These calculated values have been blurred a little, so none is exact

Formula; Space group; Case; Functional; Remark; Result
monoclinic HfO2; -; Nb_Hf-V_O complex; approximate HSE06; -; binding energy (positive if they attract) (Nb_Hf(-1) + v_O(-2) → Nb_Hf–v_O(-3)) 0.79 eV
zinc-blende ZnS; F-43m; 1NN complex of a single S vacancy with Al at a site normally held by Zn; approximate HSE06; -; Fermi-level-dependent binding energy at mid-gap -0.57 eV
AlN; P63mc; Na_int with charge +1, wurtzite; approximate r2SCAN; r2SCAN's barrier changed by +0.40 eV from the smaller supercell to the larger, so it may not be converged in the cell's size; energy barrier for diffusion (excluding formation) (within the (0 0 1) plane) 1.51 eV
bulk 2H-WS2; -; O on S's site next to Re on W's site; approximate HSE06; -; +1/0 charge-state transition energy above the VBM 0.32 eV
rock-salt MgO; -; single N atom replacing O next to a vacant Mg site; approximate HSE06; N_O–v_Mg can rearrange into a lower defect; energy gain upon N_O(0) + v_Mg(-2) → N_O–v_Mg(-2) -0.14 eV
CuAu-type InGaAs2; -; indium vacancy beside tellurium in place of one arsenic atom, an ordered alloy; approximate HSE06; -; ε(0/-1) above the valence band maximum -0.19 eV
2H-WSe2; -; P on Se's site next to P on Se's site; approximate HSE06; P_Se–P_Se(-2) has its parts in two layers; binding energy (positive if they attract) (P_Se(-1) + P_Se(-1) → P_Se–P_Se(-2)) 0.03 eV
4H-SiC; -; C_i defect paired with substitutional Ga on the Si site at nearest-neighbour distance; approximate HSE06; -; stabilization energy of the pair in Ga_Si(-1) + C_i(0) → Ga_Si–C_i(-1) 0.73 eV
α-Ge; -; Sn on the Ge sublattice paired with N substituting for Ge at nearest-neighbour distance; approximate HSE06; -; transition level for 0/-1 relative to the VBM 0.42 eV
C; Fd-3m; O_C-S_C complex; approximate HSE06; O_C–S_C(-2) has rearranged away from the named sites; equilibrium binding energy at the conduction band's bottom 6.19 eV
hafnon, HfSiO4; -; Al_Si-La_Hf complex; approximate HSE06; Al_Si–La_Hf can rearrange into a lower defect; 0/-1 thermodynamic level below the CBM 7.41 eV
HfZrO4; Pc; nearest-neighbour configuration of Al on the Hf sublattice and Ga at a site normally held by Hf, an ordered alloy; approximate HSE06; -; complex binding energy with E_F at mid-gap -0.11 eV